Estimates for ideal, clean interfaces

ML-predicted r2SCAN+rVV10 predicts that Rh(111) on YAg(110) has a W_sep of 3.9 J/m^2.